Al0.125Ga0.875N/In0.1875Ga0.8125N on AlN(10−10) / ML-HSE06+SOC (remark: this method failed a lab check) / hole barrier from the first layer into the second: -0.4 eV
KCuHF6 [P1] / ML-HSE / predicted band gap: 3.1 eV
CaCdZrTiO6 [#77], at 300 K / ML-r²SCAN / isotopically pure lattice thermal conductivity: 2.7 W/(m K)
CoRuAu4Al3 [#63], (011) surface / an ML model of the study of adsorption in HSE06+D4 (starting from r²SCAN's structures) / adsorption energy of CO by HSE06+D4: -2.1 eV
HfScO3 [C2], at 300 K / ML-r²SCAN+U / isotopically pure lattice thermal conductivity: 9 W/(m K)
ZnMoGa6 [P4/mmm], (001) surface / ML-r²SCAN / work function: 4.3 eV
Ra3Gd2As2W6O27 [#4] / ML-HSE / predicted band gap: 4.7 eV
ordered Hg0.5Cd0.5Te [#156], interstitial H atom / ML-r²SCAN+rVV10 with HSE06 band edges (remark: further charges may be stable) / transition level above valence band (+1/0): 0.6 eV
ZrPd2Au [#139] / ML-r²SCAN / predicted band gap: 0.0 eV
HgCl2 [P42/mnm] / ML-r²SCAN / electronic permittivity by r2SCAN: 3.9
ZrCrAl [#38], (001) surface / ML-r²SCAN / surface energy: 1.9 J/m2
Be8Ga5Co5Tc2 [#47] / ML-r²SCAN / shear modulus: 107 GPa
WC on CdZnTe2(001) / ML-r²SCAN / interface energy: 2.7 J/m²
Ge0.11Si0.13As0.27Se0.49 glass / ML-r²SCAN+D3 (remark: a learned potential made the glass) / formation energy: -0.2 eV/atom
RuO2(110)/BiOI monolayer junction / ML-r²SCAN+rVV10 / unrelaxed work of separation: 0.4 J/m²
Mg2BeWN4 [I-42m] / ML-r²SCAN / electronic permittivity: 5.3